Surrogate-model predictions

formula, case, method, remark, transition level above valence band (-1/-2) [eV]
4H-carborundum, N_Si–Be_Si complex, ML-estimated HSE, shallow levels aren't counted, 2.95